C$_{3}$Hf$_{2}$V [P-3m1]
functional: ML-r²SCAN+rVV10
bulk modulus B$_{0}$: 261 GPa

Cd$_{3}$O$_{10}$Pd$_{2}$S [P1]
functional: ML-r²SCAN
clamped-ion permittivity ε$_{∞}$ computed with the r2SCAN functional: 5.57

Tm2InSi2 [P4/mbm]
functional: ML-r²SCAN
shear modulus: 52 GPa

amorphous Hf59Fe14Ge14Ta13 oxide
functional: ML-r²SCAN
remark: a learned potential made the glass
static relative permittivity ε$_{r}$: 16.7

Pr3O4Br [Cmcm], interstitial Ru
functional: an ML model of the study of a defect (r²SCAN, against HSE06's band edges)
remark: further charges may be stable
energy of formation of the defect with the Fermi energy at the gap centre, in the growth limit that favours it: 3.23 eV

film of PrOCl(001) on BaSnO$_{3}$(110)
functional: ML-r²SCAN+rVV10 with HSE06 band edges
remark: 4f levels left out
valence band discontinuity ΔE$_{v}$ (positive if higher in the film): 0.20 eV

amorphous aluminum-silicon-antimony (42 at.% Al, 30 at.% Si and 28 at.% Sb)
functional: ML-r²SCAN+rVV10
remark: a learned potential made the glass
energy of formation ΔE$_{f}$: 0.01 eV/atom

Bi$_{0.5}$La$_{0.5}$ScO$_{3}$–SrGe$_{0.75}$Ti$_{0.25}$O$_{3}$ heterointerface on SrTiO$_{3}$(001)
functional: an ML model of a dielectric-dependent hybrid with spin–orbit coupling
remark: this method failed a lab check
conduction band discontinuity ΔE$_{c}$ (positive if higher in the second layer): -0.56 eV

monolayer WSi2N4 on graphite
functional: ML-r²SCAN+rVV10
unrelaxed work of separation W$_{sep}$: 0.35 J/m²

TaRu(101)/InN(10-10) contact
functional: ML-r²SCAN+rVV10 with HSE06 band edges
remark: this method failed a lab check
Φ$_{Bn}$: -0.77 eV

crystalline V$_{3}$Al gate on a-HfO$_{2}$
functional: ML-r²SCAN
remark: a learned potential made the glass; this method failed a lab check
effective gate work function φ$_{m}$,eff: 3.78 eV

Ga$_{4}$MgY(0001) [P-6m2]
functional: ML-r²SCAN
γ$_{surf}$: 0.78 J/m²

IrTe$_{2}$/single-layer MoSSe (Se side down)
functional: ML-r²SCAN+rVV10
unrelaxed work of separation W$_{sep}$: 0.32 J/m²

interface between Au$_{2}$Ga and Ge(001)
functional: ML-r²SCAN
interfacial energy: 0.47 J/m²

Ta(110)/Ta-terminated TaN(0001) (tungsten carbide type)
functional: ML-r²SCAN+rVV10
remark: this method failed a lab check
work of separation (WoS): 5.82 J/m²

BaLaPd$_{12}$ [Fm-3m]
functional: ML-r²SCAN
bulk modulus B$_{0}$: 129 GPa

amorphous Sn$_{19}$Ge$_{10.9}$In$_{4.1}$O$_{66}$
functional: ML-r²SCAN+rVV10
remark: a learned potential made the glass
Young modulus: 105 GPa

film of LiCl(100) on MgGeAs$_{2}$(001)
functional: ML-r²SCAN+rVV10 with HSE06 band edges
valence band discontinuity ΔE$_{v}$ (positive if higher in the film): -3.74 eV

ScZr3N5 [Cmcm], (010) surface
functional: ML-GGA-PBEsol
ionization potential: 4.87 eV

As$_{4}$CuK$_{2}$O$_{12}$ [Cc]
functional: ML-r²SCAN
bulk modulus B$_{0}$: 41.7 GPa

Hf12Fe2SiN16 [Cmc21]
functional: ML-r²SCAN
bulk modulus B$_{0}$: 241 GPa

B$_{2}$O$_{6}$Sr$_{3}$ [Pnnm]
functional: ML-r²SCAN
CBM effective mass: 0.52 m_0

TaRh3 on 6H-SiC(000-1)
functional: ML-r²SCAN with HSE06 band edges
remark: this method failed a lab check
Φ$_{Bn}$: 0.99 eV

Al$_{3}$B$_{6}$Fe$_{20}$ [Fm-3m]
functional: ML-r²SCAN, quasi-harmonic to first order
mean linear thermal expansion coefficient at 300 K from r2SCAN: 11.2 ppm/°C

BeCd$_{3}$Mg$_{3}$SeTe$_{6}$ [I-42m]
functional: ML-HSE06 with spin-orbit coupling where it matters, averaged at 300 K, over all directions
HSE06 mean hole effective mass m$_{h}$*: 0.66 m_0

CoGa$_{4}$Li$_{2}$(111) [P4/mmm]
functional: ML-r²SCAN
vacuum work function: 3.49 eV

Ga$_{0.75}$In$_{0.25}$P–AlSb$_{0.6875}$As$_{0.3125}$ heterointerface on InP(001)
functional: ML-HSE06 with spin–orbit coupling
remark: this method failed a lab check
valence band discontinuity ΔE$_{v}$ (positive if higher in the first layer): -0.33 eV

Co$_{2}$FeMn$_{3}$O$_{24}$Si$_{6}$ [P1]
functional: ML-r²SCAN+U
CBM effective mass: 9.9 m_0

LuOsPd [P1]
functional: ML-r²SCAN
bulk modulus B$_{0}$: 173 GPa

Ir$_{5}$O$_{2}$S(111) [Im-3m]
functional: ML-r²SCAN
γ$_{surf}$: 0.87 J/m²

Os(0001)/rock salt-type BaO(110)
functional: ML-r²SCAN+rVV10 with HSE06 band edges
Φ$_{Bn}$: 0.90 eV

PtCoO$_{2}$(0001)/Ba$_{2}$PbO$_{4}$(001) contact
functional: ML-r²SCAN+rVV10 with HSE06 band edges
remark: this method failed a lab check
Φ$_{Bn}$: -0.06 eV